These calculated values have been blurred a little, so none is exact

{"compound": "monoclinic ordered Hf0.5Zr0.5O2", "space_group": "Pc", "system": "nitrogen at the oxygen position neighboring scandium at the hafnium position, ordered alloy phase", "method": "approximate HSE06", "transition level above valence band (0/-2) [eV]": 2.52}
{"compound": "2H-WS2", "space_group": "P63/mmc", "system": "Cl on S's site next to N on S's site", "method": "approximate HSE06", "remark": "at or just beyond a band edge in HSE06", "transition level above valence band (0/-1) [eV]": 1.93}
{"compound": "β-Ga2O3", "system": "germanium at the gallium position neighboring zinc at the gallium position", "method": "approximate HSE06", "transition level above valence band (+2/+1) [eV]": 0.74}
{"compound": "α-Al2O3", "system": "titanium at the aluminum position neighboring zirconium at the aluminum position", "method": "approximate HSE06", "binding energy (positive if they attract) (Fermi level at mid-gap) [eV]": 0.3}
{"compound": "GaN", "system": "cadmium at the gallium position neighboring the gallium self-interstitial", "method": "approximate HSE06", "binding energy (positive if they attract) (Cd_Ga(-1) + Ga_i(+1) → Cd_Ga–Ga_i(0)) [eV]": 0.76}
{"compound": "InGaZnO4", "space_group": "P2/m", "system": "F on O's site next to N on O's site, an ordered alloy", "method": "approximate HSE06", "binding energy (positive if they attract) (between neutral defects) [eV]": 1.04}
{"compound": "alpha-quartz SiO2", "space_group": "P3221", "system": "aluminum at the silicon position neighboring a lithium interstitial", "method": "approximate HSE06", "binding energy (positive if they attract) (Fermi level at mid-gap) [eV]": 1.32}
{"compound": "α-quartz GeO2", "system": "diffusion of interstitial calcium, 2+ charge state", "method": "approximate r2SCAN", "migration barrier (along [0 0 1]) [eV]": 0.05}
{"compound": "Si", "system": "substitutional tin neighboring the silicon self-interstitial", "method": "approximate HSE06", "binding energy (positive if they attract) (between neutral defects) [eV]": -0.42}
{"compound": "La2O3", "space_group": "P-3m1", "system": "Hf migration by the vacancy mechanism, hexagonal, on La's site, paired with a vacancy of La, charge -2", "method": "approximate r2SCAN", "migration barrier (within the (0 0 1) plane) [eV]": 1.33}
{"compound": "monoclinic HfO2", "space_group": "P21/c", "system": "tin at the hafnium position neighboring the oxygen self-interstitial", "method": "approximate HSE06", "remark": "the host may rearrange around Sn_Hf–O_i(-4)", "transition level below conduction band (-2/-4) [eV]": 1}
{"compound": "4H-SiC", "system": "chlorine at the carbon position neighboring a vacant silicon site", "method": "approximate HSE06", "transition level above valence band (+2/+1) [eV]": 1.26}